Within ML-r²SCAN with HSE06 band edges, TiSi on SiGe(110) (remark: this method failed a lab check) is found to have an E_c − E_F at the interface of 0.61 eV. Within ML-r²SCAN+D3, amorphous Si15As12Te51Se22 (remark: a learned potential made the glass) is found to have an estimated E_g excluding tail states of 1.27 eV. Within ML-r²SCAN, hexagonal NbGa2Zn3 (P6/mmm, #191) is found to have an electron-phonon resistivity at 300 K of 20.2 μΩ cm. The (20-21) surface of W2Pd (P63/mmc) was studied in ML-r²SCAN, where its r²SCAN adsorption energy of NH3 equals -1.18 eV. Within ML-r²SCAN+rVV10, glassy Si:H (36 at.% H, ρ = 2.482 g/cm³) (remark: a learned potential made the glass) is found to have a formation energy of 0.27 eV/atom. Sn substituting for In in rhombohedral InLaO3 (R-3, #148) was studied in ML-HSE06 (remark: further charges may be stable), where its (1+/0) CTL above the VBM equals 4.17 eV. tetragonal SiAuTe2 (P-42_1m, #113) was studied in ML-r²SCAN+rVV10, where its shear modulus equals 15.6 GPa. monolayer ZrNCl on TiC(100) was studied in ML-r²SCAN+rVV10, where its unrelaxed work of separation W_sep equals 0.37 J m⁻². Within ML-r²SCAN+U, orthorhombic Sr4FeRuO8 (Cmmm, #65) (at 300 K) is found to have a lattice contribution to thermal conductivity in the isotopically pure limit of 4.0 W/m-K. Zr substituting for S in monoclinic Y2S3 (C2/m, #12) was studied in ML-DD-RSH-CAM (remark: further charges may be stable), where its (1+/0) CTL above the VBM equals 2.69 eV. cubic Y2(CO3)3 (211) (I2_13, #199) was studied in ML-r²SCAN, where its ionisation energy equals 7.11 eV. The (031) surface of SrTl6O4 (Pnna) was studied in ML-r²SCAN, where its surface energy γ equals 0.24 J m⁻². Within ML-r²SCAN+rVV10, ML MoS2 in contact with Pt3Sn(111) is found to have an unrelaxed work of separation W_sep of 0.94 J m⁻². Within ML-HSE06+SOC, the interface of Al0.5Ga0.5As0.625P0.375 with GaAs, coherently strained to (001)-oriented InP (remark: this method failed a lab check) is found to have a ΔE_v (first layer relative to the second layer) of -0.35 eV. orthorhombic RhIr2 (010) (Immm, #71) was studied in ML-r²SCAN+rVV10, where its vacuum work function equals 5.29 eV. Within ML-r²SCAN, Mo3Si/AlGaN2(10-10) is found to have an interfacial energy γ of 2.14 J m⁻².